ML estimates for known or invented materials:

We ran ML-DFT (r2SCAN) on Cu with Se in solid solution (400 K) and found that its intergranular segregation free energy is -0.86 eV.